# Approximate values from a learned model for materials that may not exist (not simulated directly)

When Te on P's site in PdP2 [C2/c] (in the growth that favours it most) is calculated with ML-r²SCAN with HSE06 band edges (remark: further charges may be stable), the E_form (E_F at midgap) is 0.84 eV.
We ran an ML model of the study of a defect (r²SCAN, against HSE06's band edges) on fluorine at the oxygen position in silica (SiO2) [Cm] (remark: further charges may be stable) and found that its formation energy of the defect with the Fermi level at mid-gap, under growth conditions that favour it is 1.02 eV.
We ran an ML model of the study of a defect (r²SCAN+rVV10, against HSE06's band edges) on Pd on In's site in InGaSb2 [P-4m2] (remark: further charges may be stable) and found that its formation energy of the defect with the Fermi level at mid-gap, under growth conditions that favour it is 1.90 eV.
When antisite tellurium on the tin sublattice in Mg3SnTe4 [Pmn2_1] (growth conditions giving the lowest defect formation energy) is calculated with ML-r²SCAN+rVV10 with HSE06 band edges (remark: further charges may be stable), the E_form (E_F at midgap) is 1.42 eV.
When lithium at the magnesium position in Ba2MgAl2P4 [C2/m] (growth conditions giving the lowest defect formation energy) is calculated with ML-r²SCAN with HSE06 band edges (remark: further charges may be stable), the E_form (E_F at midgap) is 0.60 eV.
We ran an ML model of the study of a defect (r²SCAN, against HSE06's band edges, with one trapped carrier's self-interaction removed) on selenium at the oxygen position in K2SnO2 [P-1] (remark: further charges may be stable) and found that its formation energy of the defect with the Fermi level at mid-gap, under growth conditions that favour it is 1.47 eV.
We ran ML-r²SCAN with HSE06 band edges on nitrogen at the oxygen position in NaPb2BiO6 [R3] (growth conditions giving the lowest defect formation energy) (remark: further charges may be stable) and found that its E_form (E_F at midgap) is 4.20 eV.
When interstitial hydrogen in SrIn2P2 [P6_3/mmc] (growth conditions giving the lowest defect formation energy) is calculated with ML-r²SCAN+rVV10 with HSE06 band edges (remark: further charges may be stable), the E_form (E_F at midgap) is 1.61 eV.